Estimated by a model fitted to DFT

Formula; Space group; Case; Method; Remark; Result
wurtzite GaN; -; nearest-neighbor pair of a K_i interstitial and a Fe interstitial; surrogate HSE06; -; binding energy for E_F pinned at mid-gap -0.27 eV
Y3Al5O12; Ia-3d; diffusing Co interstitials [+1], garnet; ML-HSE06; -; migration energy 0.64 eV
wurtzite BeO; -; single S atom replacing O with a vacant Be site as its nearest neighbour; ML-predicted HSE06; shallow levels aren't counted; transition level above valence band (-1/-2) 3.91 eV
Si2N2O; Cmc21; H interstitial beside Zr in place of one Si atom; ML-estimated HSE06; -; pair binding energy at total charge -1 0.97 eV
zircon, ZrSiO4; -; Sn occupying one Si site immediately neighbouring an empty Zr lattice site; ML-predicted HSE06; -; stabilization energy of the pair in Sn_Si(0) + v_Zr(+1) → Sn_Si–v_Zr(+1) 1.11 eV
α-Al2O3; -; Ta_Al-Cr_i complex; ML-HSE06; -; binding energy (positive if they attract) (Ta_Al(+1) + Cr_i(0) → Ta_Al–Cr_i(+1)) 1.47 eV
hexagonal La2O3; -; nearest-neighbour configuration of Li on the La sublattice and one Cr atom in an interstitial position; surrogate HSE06; -; binding energy (attraction positive) for Li_La(-2) + Cr_i(0) → Li_La–Cr_i(-2) 0.7 eV
Co; P63/mmc; P migration by the vacancy mechanism, hcp, on Co's site, paired with a vacancy of Co; surrogate r2SCAN; -; migration energy 0.88 eV
4H-SiC; -; 1NN complex of the Sc-on-C substitution with the Ga-on-Si substitution; ML-estimated HSE06; shallow levels aren't counted; ε(+2/+1) − E_V 0.12 eV
zinc-blende GaSb; F-43m; Hf on the Ga sublattice as a nearest neighbour of one Al atom in place of a host Ga atom; ML-estimated HSE06; -; Fermi-level-dependent binding energy at the valence band's top 0.01 eV
monoclinic HfO2; -; first-neighbour pair formed by the Ni_i defect and Si at a site normally held by Hf; ML-HSE06; -; equilibrium binding energy at mid-gap 1.27 eV
ZrO2; P42/nmc; interstitial In diffusion, tetragonal, charge +1; ML-estimated HSE06; -; diffusion barrier 1.25 eV